Estimates for ideal, clean interfaces

According to estimated r2SCAN+rVV10, WB(001)/RuAl₂(111) (remark: this method failed a lab check: work of separation) has a work of separation of 3.08 J/m². According to estimated r2SCAN+rVV10, Fm-3m LaSb(100) on Pm-3n Cr3Si(110) has a work of separation of 2.49 J/m². At the estimated r2SCAN+rVV10 level, La(001) on Sn-ended Zr2SnC(0001) (211 MAX structure) (remark: this method has passed no lab check, and failed one on pairs that react) shows a work of separation of 2.7 J/m². At the estimated r2SCAN+rVV10 level, P63/mmc Re(0001) on P63mc PbI2(0001) [4H polytype] (remark: this method failed a lab check: work of separation) shows a work of separation of 0.46 J/m². At the estimated r2SCAN+rVV10 level, V₃Sn(100)/Cs₂S₃(010) (remark: this method failed a lab check: work of separation) shows a work of separation of 1.96 J/m². At the estimated r2SCAN+rVV10 level, Ag(111)/Fe₃Al(111) shows a work of separation of 2.53 J/m². At the estimated r2SCAN+rVV10 level, TlSe(211)/MgO(100) shows a work of separation of 0.46 J/m². At the estimated r2SCAN+rVV10 level, a La(001) coating on Zr-terminated CaZrO₃(010) (remark: this method failed a lab check: a work of adhesion's change between two substrates) shows a work of separation of 1.48 J/m². At the estimated r2SCAN+rVV10 level, GaSb(100)/Ag₂ZnSnS₄(001) shows a work of separation of 0.75 J/m². According to estimated r2SCAN+rVV10, Pm-3m ScRh3(110) on Fm-3m GeTe(100) (remark: this method failed a lab check: work of separation) has a work of separation of 3.26 J/m². At the estimated r2SCAN+rVV10 level, cubic TaN(100)/RuIn₃(001) (remark: this method failed a lab check: work of separation) shows a work of separation of 1.77 J/m². According to estimated r2SCAN+rVV10, Nb₃Ge(100)/NdTe(100) has a work of separation of 1.87 J/m².